Surrogate-model predictions

The Al_Hf–Mo_Hf pair in m-HfO2 was studied in estimated hybrid DFT (HSE06), where its binding energy (positive if they attract) (Al_Hf(-1) + Mo_Hf(0) → Al_Hf–Mo_Hf(-1)) equals 0.08 eV.
Within estimated hybrid DFT (HSE06), the Zn_In–V_O pair in bixbyite In2O3 [Ia-3, cubic] is found to have a binding energy (positive if they attract) (Fermi level at the host's own trapped hole's level) of 0.36 eV.
The B_In–Be_In pair in InP was studied in ML-hybrid DFT (HSE06), where its binding energy (positive if they attract) (B_In(0) + Be_In(-1) + 2 h⁺ → B_In–Be_In(+1)) equals -0.03 eV.
The Hf_Ga–Sr_Ga pair in GaN was studied in ML-predicted hybrid DFT (HSE06), where its binding energy (positive if they attract) (Hf_Ga(+1) + Sr_Ga(0) → Hf_Ga–Sr_Ga(+1)) equals 0.23 eV.
Within surrogate hybrid DFT (HSE06), interstitial C next to interstitial H in diamond-cubic Ge [Fd-3m] (remark: shallow levels aren't counted) is found to have a transition level above valence band (+1/0) of 0.27 eV.
Within estimated DFT (r2SCAN), migration of the carbon interstitial in ZnO (charge state -2) is found to have a migration barrier of 1.44 eV.
Within ML-estimated hybrid DFT (HSE06), a vacancy of Al next to a vacancy of Al in α-Al2O3 [R-3c] (remark: shallow levels aren't counted) is found to have a transition level above valence band (-2/-3) of 2.14 eV.
Within ML-hybrid DFT (HSE06), H migration by the interstitial mechanism in SiO2 [P3221] (α-quartz, charge -1) is found to have a migration barrier of 0.74 eV.
Migration of the hafnium interstitial in bixbyite Y2O3 (charge state +4) was studied in ML-DFT (r2SCAN), where its migration barrier equals 2.06 eV.
The Sb_Si–Cu_i pair in zinc-blende Si0.5Ge0.5 (ordered alloy) was studied in estimated hybrid DFT (HSE06) (remark: shallow levels aren't counted), where its transition level above valence band (+2/0) equals 0.62 eV.
Within ML-hybrid DFT (HSE06), the Mg_Si–Cl_i pair in 4H-SiC (remark: shallow levels aren't counted) is found to have a transition level above valence band (0/-1) of 0.88 eV.
Within ML-hybrid DFT (HSE06), migration of the carbon interstitial in AlN (charge state 0) is found to have a migration barrier of 1.91 eV.